Estimates for ideal, clean interfaces

ML-predicted r2SCAN+rVV10 predicts that the bcc Nb (111)/bcc Mo (111) interface has an interface separation energy of 6.84 J/m^2. ML-predicted r2SCAN+rVV10 predicts that the TaN (10-11) (P-62m)/tetragonal Ba2Nb5O9 (001) interface has an interface separation energy of 1.89 J/m^2. ML-predicted r2SCAN+rVV10 predicts that the orthorhombic TaNi3 (010)/tetragonal LaOF (100) interface (remark: this method failed a lab check: work of separation) has an interface separation energy of 1.95 J/m^2. ML-predicted r2SCAN+rVV10 predicts that the rhombohedral GeTe (11-20)/pyrochlore Ca2Nb2O7 (110) interface has an interface separation energy of 0.42 J/m^2. ML-predicted r2SCAN+rVV10 gives the fcc Cu (111)/tetragonal BaAu2O4 (112) interface (remark: this method failed a lab check: work of separation) an interface separation energy of 2.79 J/m^2. ML-predicted r2SCAN+rVV10 gives the layered antiperovskite Na4OI2 (001)/chalcopyrite AgAlTe2 (101) interface an interface separation energy of 0.21 J/m^2. ML-predicted r2SCAN+rVV10 gives the SnSe (100) (Pnma)/rhombohedral LaAlO3 (0001) interface an interface separation energy of 0.55 J/m^2. ML-predicted r2SCAN+rVV10 gives the antifluorite K2S (111)/rhombohedral CaCN2 (01-12) interface an interface separation energy of 0.26 J/m^2. ML-predicted r2SCAN+rVV10 gives I-42d CuBS2(101) on Pmc21 ScAlN2(010) [wurtzite (10-10)] an interface separation energy of 1.92 J/m^2. ML-predicted r2SCAN+rVV10 predicts that the fcc Pb (100)/orthorhombic Y3Ge5 (011) interface has an interface separation energy of 1.09 J/m^2. ML-predicted r2SCAN+rVV10 predicts that the MAX-phase V2GaC (0001)/trigonal BaMg2As2 (0001) interface (remark: this method failed a lab check: work of separation) has an interface separation energy of 2.16 J/m^2. ML-predicted r2SCAN+rVV10 predicts that Fm-3m Ir(100) on P4/mmm CoPt(101) has an interface separation energy of 4.83 J/m^2. ML-predicted r2SCAN+rVV10 gives the cubic Ir (110)/rhombohedral NaYS2 (0001) interface (remark: this method failed a lab check: work of separation) an interface separation energy of 0.89 J/m^2. ML-predicted r2SCAN+rVV10 gives the tetragonal TiGa3 (112)/B2 HoMg (110) interface an interface separation energy of 2.39 J/m^2. ML-predicted r2SCAN+rVV10 predicts that the tetragonal InGaSb2 (100) [zincblende (110)]/rhombohedral SrCN2 (01-12) interface has an interface separation energy of 0.38 J/m^2. ML-predicted r2SCAN+rVV10 gives Pm-3m YZn(111) on Fm-3m YN(100) (remark: this method failed a lab check: work of separation) an interface separation energy of 1.68 J/m^2. ML-predicted r2SCAN+rVV10 predicts that the antiperovskite Ti3AlC (100)/hexagonal V2AlC (0001) interface has an interface separation energy of 4.67 J/m^2. ML-predicted r2SCAN+rVV10 gives the L21 Co2FeGa (100)/tetragonal Cu2ZnSnSe4 (100) interface (remark: this method failed a lab check: work of separation) an interface separation energy of 2.36 J/m^2. ML-predicted r2SCAN+rVV10 predicts that Pm-3m YbHg(100) on Pnnm CrB4(101) has an interface separation energy of 2.74 J/m^2. ML-predicted r2SCAN+rVV10 gives the tetragonal WB (001)/NaTl-type LiGa (100) interface an interface separation energy of 2.49 J/m^2. ML-predicted r2SCAN+rVV10 gives the tetragonal ZrO2 (001)/orthorhombic SrSnO3 (010) interface an interface separation energy of 1.69 J/m^2. ML-predicted r2SCAN+rVV10 gives the hexagonal NbN (10-10)/D03 LaMg3 (100) interface an interface separation energy of 2.44 J/m^2. ML-predicted r2SCAN+rVV10 predicts that the tetragonal Sn (100)/cubic ZrIr3 (111) interface has an interface separation energy of 2.93 J/m^2. ML-predicted r2SCAN+rVV10 predicts that Ga(010) on Hf-ended SrHfO3(101) (orthorhombic perovskite structure) (remark: this method failed a lab check: a work of adhesion's change between two substrates) has a work of interfacial separation per unit area of 0.86 J/m^2. ML-predicted r2SCAN+rVV10 predicts that the hexagonal La (0001)/cubic KMnF3 (111) interface (remark: this method failed a lab check: work of separation) has an interface separation energy of 2.32 J/m^2. ML-predicted r2SCAN+rVV10 gives the orthorhombic BiTi8O7 (010)/orthorhombic V3B4 (001) interface an interface separation energy of 3.7 J/m^2. ML-predicted r2SCAN+rVV10 predicts that the monoclinic As2Te3 (201)/cubic MgS (100) interface has an interface separation energy of 0.26 J/m^2. ML-predicted r2SCAN+rVV10 gives P-6m2 WN(10-10) on Pnma BaBr2(100) (remark: this method failed a lab check: work of separation) an interface separation energy of 0.26 J/m^2. ML-predicted r2SCAN+rVV10 gives the orthorhombic HfSi2 (001)/orthorhombic Ag2BaSnSe4 (001) interface (remark: this method failed a lab check: work of separation) an interface separation energy of 1.19 J/m^2. ML-predicted r2SCAN+rVV10 predicts that the Mo-terminated Mo3Si (110)/Ca (001) interface (remark: this method has passed no lab check, and failed one on pairs that react) has a work of interfacial separation per unit area of 2.32 J/m^2. ML-predicted r2SCAN+rVV10 gives the tetragonal MoSi2 (101)/orthorhombic Cr3C2 (101) interface an interface separation energy of 3.98 J/m^2. ML-predicted r2SCAN+rVV10 gives Ag(001) on Sr-ended SrSnO3(010) (orthorhombic perovskite structure) (remark: this method failed a lab check: a work of adhesion's change between two substrates) a work of interfacial separation per unit area of 0.84 J/m^2.